Neural-network predictions for real and hypothetical materials

Q: What does ML-DFT (r2SCAN) give for Ti9N8 [C2/c]?
A: The cohesive energy is 6.65 eV/atom.

Task: estimate the ML-DFT (r2SCAN) result for AlIn4Si2N8 [R3m].
Answer: cohesive energy 4.58 eV/atom

Task: estimate the ML-DFT (r2SCAN) result for ordered Ta5.25Nb1.75Te12 [Cccm].
Answer: cohesive energy 4.72 eV/atom

Q: What does ML-DFT (r2SCAN) give for YbRh2Si2 [I4/mmm]?
A: The cohesive energy is 5.58 eV/atom.

Task: estimate the ML-DFT (r2SCAN) result for BaSr2Y2 [P4/mbm].
Answer: cohesive energy 2.60 eV/atom

Task: estimate the ML-DFT (r2SCAN) result for TmAlOSe2 [Pca21].
Answer: cohesive energy 5.46 eV/atom

Task: estimate the ML-DFT (r2SCAN) result for Zr4InGaPbAu [P3m1].
Answer: cohesive energy 4.72 eV/atom

Q: What does ML-DFT (r2SCAN) give for Mg3Al12BiPd2 [Pmm2]?
A: The cohesive energy is 3.38 eV/atom.

Q: What does ML-DFT (r2SCAN) give for La2AmThAl3Ge3O5 [P-4m2]?
A: The cohesive energy is 5.81 eV/atom.

Task: estimate the ML-DFT (r2SCAN) result for Mg3Ag3Sn2Sb [P-3m1].
Answer: cohesive energy 2.63 eV/atom

Q: What does ML-DFT (r2SCAN) give for Sr3Mg3Si8 [Immm]?
A: The cohesive energy is 3.64 eV/atom.

Task: estimate the ML-DFT (r2SCAN) result for MgRu4Al7 [C2].
Answer: cohesive energy 5.00 eV/atom

Q: What does ML-DFT (r2SCAN) give for Cr2Se2O7 [P-3m1]?
A: The cohesive energy is 4.37 eV/atom.

Task: estimate the ML-r²SCAN+rVV10 result for PdP18Te9 [P2/m].
Answer: cohesive energy 3.21 eV/atom

Task: estimate the ML-DFT (r2SCAN) result for La2IrPdIn [P4/nmm].
Answer: cohesive energy 5.06 eV/atom

Task: estimate the ML-DFT (r2SCAN) result for Li7Al4In4Ir3S20 [Cm].
Answer: cohesive energy 4.12 eV/atom

Q: What does ML-DFT (r2SCAN) give for CaSb3Ge [P4mm]?
A: The cohesive energy is 3.03 eV/atom.

Q: What does ML-DFT (r2SCAN) give for Sc3HfTa4C8 [C2/m]?
A: The cohesive energy is 7.81 eV/atom.

Task: estimate the ML-DFT (r2SCAN) result for Ta3Co2Au2 [I4/mmm].
Answer: cohesive energy 5.85 eV/atom

Task: estimate the ML-DFT (r2SCAN) result for Sr3Nb3In3Pt15Au2 [R-3m].
Answer: cohesive energy 5.48 eV/atom

Q: What does ML-r²SCAN+rVV10 give for La21HPt4Br41 [P4/mnc]?
A: The cohesive energy is 4.68 eV/atom.

Task: estimate the ML-DFT (r2SCAN) result for La5RuPt4 [P4/mmm].
Answer: cohesive energy 5.84 eV/atom

Q: What does ML-DFT (r2SCAN) give for V3Re6Mo [P-1]?
A: The cohesive energy is 6.81 eV/atom.

Task: estimate the ML-r²SCAN+rVV10 result for Ca3PbS4 [R-3m].
Answer: cohesive energy 4.76 eV/atom

Q: What does ML-DFT (r2SCAN) give for La2CuPd3As4 [P-4m2]?
A: The cohesive energy is 4.50 eV/atom.

Q: What does ML-DFT (r2SCAN) give for Zr14Sc4PN19 [P63/mmc]?
A: The cohesive energy is 6.92 eV/atom.

Task: estimate the ML-DFT (r2SCAN) result for NiRuC6 [C2/m].
Answer: cohesive energy 6.51 eV/atom

Task: estimate the ML-r²SCAN+rVV10 result for Y3BiO6 [P21/m].
Answer: cohesive energy 6.51 eV/atom

Task: estimate the ML-r²SCAN+rVV10 result for CaPbO3 [P-1].
Answer: cohesive energy 4.72 eV/atom

Task: estimate the ML-r²SCAN+rVV10 result for MgNi5As4 [Cmc21].
Answer: cohesive energy 4.19 eV/atom

Task: estimate the ML-r²SCAN+rVV10 result for Ta2GeTe2C2 [P-3m1].
Answer: cohesive energy 6.18 eV/atom

Task: estimate the ML-r²SCAN+rVV10 result for Ba6ZrZn8F32 [Immm].
Answer: cohesive energy 4.75 eV/atom